formula, space group, case, functional, result
Ni2MnAl, #225, (110) facet, an ML model of the study of adsorption in HSE06+D4 (starting from r²SCAN's structures), energy change on hydrogen adsorption using the HSE06 hybrid functional with Grimme's D4 dispersion -0.90 eV
TiCo4Cu, #216, (331) facet, an ML model of the study of adsorption in HSE06+D4 (starting from r²SCAN+rVV10's structures), ΔE_ads(CO) at the HSE06-D4 level -2.26 eV
BiCo2O6, #162, (0001) facet, ML-RPBE, ΔE_CO* (RPBE) -0.61 eV
Y2TiN2, #11, (010) facet, "ML-BEEF-vdW, on RPBE's structures", "ΔE_ads of O* (DFT, BEEF-vdW) -3.34 eV"
Y2Ni2Ca, #65, (010) facet, ML-r2SCAN meta-GGA, r²SCAN adsorption energy of NH3 -0.75 eV
CoGa, #194, (11-23) facet, ML-r2SCAN meta-GGA, E_ads(C) from r2SCAN 2.45 eV
ScIr3, #221, (111) facet, ML-RPBE, ΔE_OH* (RPBE) -0.44 eV
Ti4TaZn5, #123, (111) facet, ML-r2SCAN meta-GGA, r²SCAN adsorption energy of OOH 1.65 eV
Cd2In3BiTe8, #4, (010) facet, an ML model of the study of adsorption in HSE06 (starting from r²SCAN's structures), E_ads(S) from HSE06 0.53 eV
HoTaC2, R-3m, (10-14) surface, ML-r2SCAN meta-GGA, r²SCAN adsorption energy of CH3 0.24 eV
LiZn2AlS4, #31, (230) facet, ML-RPBE, adsorption energy of atomic carbon at the GGA-RPBE level 4.71 eV
Zr, P63/mmc, (10-11) surface, an ML model of the study of adsorption in HSE06+D4 (starting from r²SCAN+rVV10's structures), energy change on oxygen adsorption using the HSE06 hybrid functional with Grimme's D4 dispersion -3.74 eV
MoRuPd2, #139, (001) facet, ML-r2SCAN meta-GGA, r²SCAN adsorption energy of H2O -0.44 eV
MnAlAs2, #156, (11-20) facet, ML-RPBE, adsorption energy of atomic carbon at the GGA-RPBE level 3.48 eV
strontium aluminate (SrAl2O4), #4, (10-1) facet, an ML model of the study of adsorption in HSE06+D4 (starting from r²SCAN's structures), energy change on fluorine adsorption using the HSE06 hybrid functional with Grimme's D4 dispersion 0.16 eV
CoZn2V3O12, #2, (100) facet, an ML model of the study of adsorption in HSE06+D4 (starting from r²SCAN's structures), ΔE_ads(CO) at the HSE06-D4 level -0.73 eV
Ni2TlSn, #225, (110) facet, ML-r2SCAN meta-GGA, r²SCAN adsorption energy of CO -1.64 eV
CuGePSe, #29, (010) facet, ML-RPBE, ΔE_NH3* (RPBE) -0.58 eV
YbCuGe, P63/mmc, (10-10) surface, an ML model of the study of adsorption in HSE06 (starting from r²SCAN's structures), E_ads(Cl) from HSE06 -2.52 eV
V3Cr2Ni6Ir6Ru3, #149, (2-1-12) facet, an ML model of the study of adsorption in HSE06 (starting from r²SCAN's structures), E_ads(O) from HSE06 -1.07 eV
CaPdPtIn5, #44, (010) facet, ML-r2SCAN meta-GGA, E_ads(H) from r2SCAN -0.19 eV
La14TaCo, #123, (201) facet, ML-RPBE, ΔE_OH* (RPBE) -2.02 eV
NiRh2Se4, #12, (101) facet, ML-RPBE, adsorption energy of atomic nitrogen at the GGA-RPBE level 1.80 eV
Sc2V2C3, P3m1, (10-10) surface, an ML model of the study of adsorption in HSE06 (starting from r²SCAN's structures), HSE06 adsorption energy of OH -2.50 eV
In2SnS, I-42d, (110) surface, ML-RPBE, adsorption energy of atomic hydrogen at the GGA-RPBE level 0.36 eV
Na2Rh3Ge5, #72, (021) facet, an ML model of the study of adsorption in HSE06+D4 (starting from r²SCAN+rVV10's structures), energy change on oxygen adsorption using the HSE06 hybrid functional with Grimme's D4 dispersion 0.11 eV
LiRuSb, #129, (001) facet, ML-RPBE, adsorption energy of atomic oxygen at the GGA-RPBE level 0.45 eV
Mg2Rh2Al, #127, (201) facet, ML-r2SCAN meta-GGA, E_ads(H) from r2SCAN -0.72 eV
YMg2Pd4In, #166, (02-21) facet, ML-r2SCAN meta-GGA, r²SCAN adsorption energy of OOH 2.00 eV
FeCoGe4, #65, (111) facet, ML-RPBE, ΔE_OOH* (RPBE) 3.18 eV
KZr4O4N2, #10, (001) facet, ML-RPBE, adsorption energy of atomic hydrogen at the GGA-RPBE level 0.24 eV
Ni2Si3Te, Pm, (110) surface, ML-RPBE, ΔE_OH* (RPBE) -0.78 eV